{"compound": "FrTl2Hg2Br7 (francium thallium mercury bromide)", "space_group": "#139", "method": "ML-r²SCAN+rVV10", "estimated bandgap [eV]": 1.35}